{"formula": "N3Pt2Sc3Si2", "sg": "No. 139", "xc": "ML-r²SCAN", "daylight through a 10 nm film [%]": 51.0}